Estimates, from a fitted model

For each compound: ML-estimated melting point [K]; ML-estimated bulk modulus [GPa]; ML-estimated energy of formation [eV/atom]; ML-estimated thermal conductivity [W/(m K)]
FeH₆C₄S₅: 526 13.5 -0.05 2.6
CrMn₃O₇Sb: 1833 169 -2.03 3.1
Li2RbH6N3: 584 19.9 -0.42 2.1
Pd₀.₉Ir₀.₁: 1698 201 0.04 52
Cs₀.₃₂Rb₁.₆₈: 318 2.36 -0.01 34
Ag4Mo5O17: 961 67 -1.55 1.5
AlCu₄Si₄Yb₃: 1432 109 -0.53 18
HgTc: 1330 139 0.23 31
GdTlBr3Cl: 801 22.1 -1.85 0.50
I₆PrRb₃: 882 10.5 -1.69 0.47
In₂Sb: 498 43.7 -0.05 26
ScTeI: 1393 21.8 -1.40 2.2
Br₃H₂K: 390 11.6 -1.01 1.0
Ga₄NaPrTe₈: 1036 27.5 -0.74 0.74
Mg₅S: 1051 44.2 -0.44 42
Cu₃FeGaO₆: 1472 148 -1.32 4.0